ML estimates for materials that may not exist:

Crystal, Space group, Method, Remark, Result
film of B32 LiGa (111) on tetragonal AgAlS2 (101), -, ML-r2SCAN+rVV10 with HSE06 band edges, this method failed a lab check, electron barrier 1.20 eV
Co (0001) on top of Si-terminated V3Si (111), -, ML-r2SCAN+rVV10, this method failed a lab check, work of separation 4.06 J/m²
O8Pd3, R-3, ML-r2SCAN, -, plasma frequency 1.66 eV
AgLi5S3, C2/c, ML-HSE06, -, predicted band gap 3.39 eV